Rough figures, taken from calculations and perturbed at random

Formula, Space group, Case, Theory, Remark, Result
m-hafnium oxide, -, W_{Hf}–Mg_{Hf} complex, approximate HSE06, -, (1-/0) acceptor level above the valence band 2.54 eV
corundum (alumina), -, V_{Al}–C_{Al} complex, approximate HSE06, v_Al(+2) can rearrange into a lower defect; the host may rearrange around v_Al(+2); v_Al can rearrange into a lower defect, association energy for (C_{Al}-V_{Al})³⁺ from C_{Al}¹⁺ + V_{Al}²⁺ (positive if bound) 0.25 eV
wurtzite gallium nitride, -, "interstitial Ag (Ag_{i}) diffusion, 1+ charge state", approximate r²SCAN, -, migration barrier in the (0 0 1) plane 0.07 eV
zircon-type ZrSiO4, -, La_{Zr}–F_{O} complex, approximate HSE06, -, (0/1+) donor level above the valence band 0.68 eV
4H-SiC, P63mc, vacancy of C next to a vacancy of C, approximate HSE06, -, (2+/3+) triple donor level above the valence band 1.08 eV
zinc-blende gallium arsenide, F-43m, V_{As}–Ga_{As} complex, approximate HSE06, Ga_As–v_As can rearrange into a lower defect, (1+/2+) double donor level above the valence band 0.11 eV
monoclinic gallium oxide, -, Zr_{Ga}–Hf_{Ga} complex, approximate HSE06, -, association energy for neutral pair from neutral constituents (positive if bound) -0.88 eV
HZO, Pc, "N_{O}–Al_{Zr} complex, ordered mixed crystal", approximate HSE06, -, association energy for neutral pair from neutral constituents (positive if bound) 1.87 eV
alpha-quartz silica, P3221, N_{O}–Hf_{Si} complex, approximate HSE06, Hf_Si–N_O(+3) may not be converged, (2+/3+) triple donor level above the valence band 0.31 eV
zinc-blende ZnS, -, V_{S}–Cl_{S} complex, approximate HSE06, the host may rearrange around Cl_S–v_S(0), association energy for neutral pair from neutral constituents (positive if bound) 0.93 eV
rhombohedral LaAlO3, R-3c, La vacancy, approximate HSE06, -, (3-/2-) triple acceptor level above the valence band 0.8 eV
wurtzite aluminum nitride, P63mc, V_{N}, approximate HSE06, -, (0/1+) donor level above the valence band 4.3 eV
zinc-blende AlAs, F-43m, Te on As's site next to a vacancy of Al, approximate HSE06, v_Al can rearrange into a lower defect, association energy for (Te_{As}-V_{Al})⁰ from Te_{As}¹⁺ + V_{Al}¹⁻ (positive if bound) 0.91 eV
zinc-blende indium phosphide, -, S_{P}–O_{P} complex, approximate HSE06, the host may rearrange around O_P–S_P(0), (0/2+) transition level below the conduction band 0.95 eV
cuprite cuprous oxide, -, N_{O}–N_{O} complex, approximate HSE06, -, association energy for (N_{O}-N_{O})¹⁻ from N_{O}¹⁻ + N_{O}⁰ (positive if bound) 0.13 eV
monoclinic ZrO2, P21/c, Ga on Zr's site next to Ta on Zr's site, approximate HSE06, the host may rearrange around Ga_Zr–Ta_Zr(+2); the host may rearrange around Ga_Zr(+1), association energy for (Ga_{Zr}-Ta_{Zr})²⁺ from Ga_{Zr}¹⁺ + Ta_{Zr}¹⁺ (positive if bound) 0.62 eV
β-silicon nitride, P63/m, O_{N}–Hf_{Si} complex, approximate HSE06, -, association energy for (Hf_{Si}-O_{N})¹⁺ from Hf_{Si}⁰ + O_{N}¹⁺ (positive if bound) 0.79 eV
wurtzite zinc oxide, P63mc, V_{O}–Sn_{Zn} complex, approximate HSE06, -, association energy for Fermi level at the conduction band minimum (positive if bound) 0.76 eV
2H-MoS2, P63/mmc, vacancy of Mo next to a vacancy of S, approximate HSE06, -, association energy for (V_{Mo}-V_{S})⁰ from V_{Mo}⁰ + V_{S}⁰ (positive if bound) 2.33 eV
zinc-blende gallium phosphide, -, "interstitial Br (Br_{i}) diffusion, 1- charge state", approximate r²SCAN, "The lowest form's or the saddle's largest moves, in the smaller cell and then in HSE06, add up to over 0.8 Å, so HSE06's value is less sure", E_mig for 3D diffusion 0.87 eV
BAs, F-43m, "Si migration by the vacancy mechanism, zinc-blende, on B's site, paired with a vacancy of B, charge -2", approximate r²SCAN, -, E_mig for 3D diffusion 3.84 eV
IGZO, P2/m, "F_{i}–N_{O} complex, ordered mixed crystal", approximate HSE06, N_O–F_i(0) can rearrange into a lower defect; the host may rearrange around N_O–F_i(0); N_O–F_i can rearrange into a lower defect; F_i can rearrange into a lower defect, association energy for neutral pair from neutral constituents (positive if bound) 0.89 eV
bixbyite indium oxide, Ia-3, N_{O}–Mg_{In} complex, approximate HSE06, -, (1+/2+) double donor level above the valence band 1.65 eV
wurtzite beryllium oxide, -, "interstitial Na (Na_{i}) diffusion, 1+ charge state", approximate HSE06, -, migration barrier in the (0 0 1) plane 1.09 eV
rutile germanium dioxide, -, "interstitial H (H_{i}) diffusion, 1+ charge state", approximate r²SCAN, -, migration barrier Em in the [0 0 1] direction 0.47 eV
diamond cubic Si, Fd-3m, vacancy of Si next to interstitial F, approximate HSE06, -, association energy for neutral pair from neutral constituents (positive if bound) 2.95 eV
hexagonal lanthanum oxide, P-3m1, H_{i}–N_{O} complex, approximate HSE06, -, association energy for neutral pair from neutral constituents (positive if bound) 4.01 eV
rhombohedral yttrium oxyfluoride, -, "interstitial Mn (Mn_{i}) diffusion, 3+ charge state, unpaired electrons: 4", approximate HSE06, "r2SCAN's barrier changed by +0.32 eV from the smaller supercell to the larger, so it may not be converged in the cell's size; In r2SCAN a form with the displaced host atom further from the guest, or the host further rearranged, lies up to 0.4 eV below the lowest compact form; In r2SCAN the search met a form with two or more host atoms on other elements' sites, 2.9 eV under the path's top; The r2SCAN search in 96 sites also met a path whose top is at only about 2.0 eV; The lowest form's or the saddle's largest moves, in the smaller cell and then in HSE06, add up to over 0.8 Å, so HSE06's value is less sure", migration barrier in the (0 0 1) plane 2.66 eV
cubic diamond (carbon), -, H_{i}–V_{C} complex, approximate HSE06, -, (1-/0) acceptor level above the valence band 2.04 eV
HfSiO4, I41/amd, Si vacancy, approximate HSE06, v_Si(-4) may not be converged; v_Si can rearrange into a lower defect, (4-/1-) transition level below the conduction band 4.11 eV
tetragonal tin monoxide, -, "interstitial W (W_{i}) diffusion, 3+ charge state, unpaired electrons: 1", approximate r²SCAN, "r2SCAN's barrier changed by +0.41 eV from the smaller supercell to the larger, so it may not be converged in the cell's size", migration barrier in the (0 0 1) plane 2.4 eV
CuAu-I ordered InGaAs2, P-4m2, "H_{i}–Zn_{Ga} complex, ordered mixed crystal", approximate HSE06, -, association energy for Fermi level at the conduction band minimum (positive if bound) 0.62 eV